Surrogate-model predictions

Crystal	Space group	Case	Theory	Result
4H-SiC	P63mc	platinum in place of one silicon atom next to interstitial oxygen	ML-HSE06	binding energy for all-neutral constituents 1.06 eV
monoclinic HfO2	-	Zr_Hf-Co_i complex	ML-predicted HSE06	binding energy (positive if they attract) (Fermi level at the conduction band's bottom) 0.15 eV